# Learned estimates of DFT results for known or invented materials (not calculations)

1. AuSb2/Si(111) stack, with segregated Li: ML-r2SCAN interfacial energy per unit area (γ_int) 0.37 J m-2
2. Os/BAs(001) stack: ML-r2SCAN interfacial energy per unit area (γ_int) 2.04 J m-2
3. Nb3Pt/Si(001) stack: ML-r2SCAN interfacial energy per unit area (γ_int) 0.38 J m-2
4. IrSn/CdTe(001) stack: ML-r2SCAN interfacial energy per unit area (γ_int) 0.81 J m-2
5. ErPt3 on ZnS(110): ML-r2SCAN interfacial energy per unit area (γ_int) 0.54 J m-2
6. HfSi/H-terminated diamond(001) stack: ML-r2SCAN interfacial energy per unit area (γ_int) 2.28 J m-2
7. SnP3/SiGe(110) stack: ML-r2SCAN interfacial energy per unit area (γ_int) 0.57 J m-2
8. Al/diamond(001) stack: ML-r2SCAN interfacial energy per unit area (γ_int) 3.42 J m-2